Estimated by a model fitted to DFT

Pb(001) on ZnWO4(010) (wolframite structure) | ML-estimated r2SCAN+rVV10 (remark: this method failed a lab check: a work of adhesion's change between two substrates) | interfacial work of separation: 0.4 J m-2
Ho(10$\bar{1}$0) [P6$_{3}$/mmc]/AlInN$_{2}$(100) [Pmc2$_{1}$] [wurtzite (11-20)] | ML-estimated r2SCAN+rVV10 (remark: this method failed a lab check: work of separation) | interfacial work of separation: 3 J m-2
Fd-3m Ti2C(111) on P63/mmc Cr2AlC(0001) | ML-estimated r2SCAN+rVV10 | interfacial work of separation: 5.5 J m-2
CaAl$_{4}$O$_{7}$(100) [C2/c]/Pb$_{2}$O$_{3}$(10$\bar{1}$) [P2$_{1}$/c] | ML-estimated r2SCAN+rVV10 | interfacial work of separation: 1.4 J m-2
CaSO$_{4}$(100) [Cmcm]/CaAgP(0001) [P$\bar{6}$2m] | ML-estimated r2SCAN+rVV10 | interfacial work of separation: 0.8 J m-2
Fm-3m InTe(111) on P6/mmm LaCu2(10-10) | ML-estimated r2SCAN+rVV10 | interfacial work of separation: 2.1 J m-2
P63/mcm Zr5Ge3(10-10) on Cmc21 BaZnF4(010) | ML-estimated r2SCAN+rVV10 (remark: this method failed a lab check: work of separation) | interfacial work of separation: 1.1 J m-2
NdCd(111) [Pm$\bar{3}$m]/Ag$_{4}$SiO$_{4}$(110) [P4$_{2}$/n] | ML-estimated r2SCAN+rVV10 (remark: this method failed a lab check: work of separation) | interfacial work of separation: 3.2 J m-2
Pt(111) on Al-ended LiAlO2(101) (γ-LiAlO2 structure) | ML-estimated r2SCAN+rVV10 (remark: this method failed a lab check: a work of adhesion's change between two substrates) | interfacial work of separation: 1.5 J m-2
HfIr$_{3}$(110) [Pm$\bar{3}$m]/Sb$_{2}$Se$_{3}$(101) [Pnma] | ML-estimated r2SCAN+rVV10 (remark: this method failed a lab check: work of separation) | interfacial work of separation: 2.8 J m-2
Mo(110) [Im$\bar{3}$m]/LaOBr(001) [P4/nmm] | ML-estimated r2SCAN+rVV10 (remark: this method failed a lab check: work of separation) | interfacial work of separation: 0.6 J m-2
VH$_{2}$(110) [Fm$\bar{3}$m]/Ti$_{8}$C$_{5}$(01$\bar{1}$2) [R$\bar{3}$m] | ML-estimated r2SCAN+rVV10 | interfacial work of separation: 3.7 J m-2